Machine-learning estimates, not calculations

diamond cubic Si (Fd-3m), Ba on Si's site next to interstitial Na by ML-predicted HSE06 (remark: shallow levels aren't counted) -> ε(+/0) − E_v 0.61 eV
zinc oxide (ZnO), fluorine–vacancy defect pair (F_i–V_O) by ML-estimated HSE06 (remark: shallow levels aren't counted) -> ε(+/−) − E_v 2.29 eV
α-alumina, sodium–carbon defect pair (Na_Al–C_Al) by ML-predicted HSE06 -> binding energy of the complex (Fermi energy at mid-gap, energy cost of separating the pair) 1.74 eV
rutile tin dioxide, carbon–manganese defect pair (C_i–Mn_Sn) by ML-estimated HSE06 (remark: shallow levels aren't counted) -> ε(3+/+) − E_v 2.07 eV
bixbyite scandium oxide, diffusion of the Fe_Sc-V_Sc complex, net charge -4 by ML-r²SCAN -> migration barrier 2.19 eV
gallium nitride (GaN), copper–chlorine defect pair (Cu_i–Cl_N) by ML-estimated HSE06 (remark: shallow levels aren't counted) -> ε(3+/+) − E_v 2.04 eV
zinc selenide (ZnSe), interstitial sulfur diffusion, doubly negative by ML-estimated r²SCAN -> migration barrier 1.22 eV
2H-tungsten diselenide, nickel–titanium defect pair (Ni_i–Ti_W) by estimated HSE06 -> binding energy of the complex (neutral defects, energy cost of separating the pair) 1.42 eV
α-quartz silica, interstitial germanium diffusion, net charge +4 by surrogate r²SCAN -> migration barrier 0.75 eV
magnesium oxide (MgO), iron–carbon defect pair (Fe_i–C_O) by surrogate HSE06 (remark: shallow levels aren't counted) -> ε(4+/3+) − E_v 1.31 eV
zinc-blende CdTe (F-43m), interstitial Be next to interstitial Cd by estimated HSE06 (remark: shallow levels aren't counted) -> E_c − ε(4+/2+) 0.92 eV
α-tin monoxide (#129), tungsten–tungsten defect pair (W_Sn–W_Sn) by estimated HSE06 -> binding energy of the complex (Fermi energy at mid-gap, energy cost of separating the pair) -0.04 eV
zinc-blende SiGe, germanium–silver defect pair (Ge_i–Ag_Ge), alloy with ordered site occupancy by surrogate HSE06 -> binding energy of the complex (Fermi energy at the conduction band edge, energy cost of separating the pair) 1.33 eV
CuAu-I ordered InGaAs2 (P-4m2), Li on In's site next to interstitial N, an ordered alloy by ML-predicted HSE06 -> binding energy of the complex ((Li_In-N_i)^{-} formed from Li_In^{2-} + N_i^{+}, energy cost of separating the pair) 1.35 eV
4H-SiC (P63mc), Bi on C's site next to interstitial O by ML-HSE06 -> binding energy of the complex ((Bi_C-O_i)^{2+} formed from Bi_C^{+} + O_i^{+}, energy cost of separating the pair) 0.22 eV
cubic yttrium oxide, copper–arsenic defect pair (Cu_i–As_Y) by ML-HSE06 -> binding energy of the complex ((As_Y-Cu_i)^{3+} formed from As_Y^{2+} + Cu_i^{+}, energy cost of separating the pair) 0.39 eV
ZrSiO4 (I41/amd), Si on Zr's site next to a vacancy of O by surrogate HSE06 -> binding energy of the complex ((Si_Zr-V_O)^{0} formed from Si_Zr^{0} + V_O^{0}, energy cost of separating the pair) 0.5 eV
C (Fd-3m), Cl on C's site next to Mg on C's site by surrogate HSE06 -> binding energy of the complex ((Cl_C-Mg_C)^{0} formed from Cl_C^{+} + Mg_C^{-}, energy cost of separating the pair) 5.35 eV
rutile germanium dioxide, interstitial molybdenum diffusion, triply positive by ML-predicted r²SCAN -> migration barrier 2.04 eV
monoclinic HfO2 (P21/c), N on O's site next to interstitial N by surrogate HSE06 -> binding energy of the complex ((N_O-N_i)^{2-} formed from N_O^{-} + N_i^{-}, energy cost of separating the pair) -0.09 eV
baddeleyite (zirconia), indium–silver defect pair (In_Zr–Ag_Zr) by ML-estimated HSE06 (remark: shallow levels aren't counted) -> ε(3−/4−) − E_v 2.18 eV
bixbyite indium oxide, oxygen–copper defect pair (O_i–Cu_i) by estimated HSE06 -> binding energy of the complex (Fermi level at the host's own trapped hole's level, energy cost of separating the pair) -0.94 eV
InGaZnO$_{4}$ (No. 10), zinc vacancy neighboring a boron-for-zinc substitution, ordered alloy structure by ML-HSE06 -> binding energy of the complex (neutral defects, energy cost of separating the pair) 2.72 eV
aluminum nitride (AlN), manganese–lithium defect pair (Mn_Al–Li_Al) by ML-estimated HSE06 -> binding energy of the complex ((Li_Al-Mn_Al)^{2+} formed from Li_Al^{0} + Mn_Al^{2+}, energy cost of separating the pair) 0.47 eV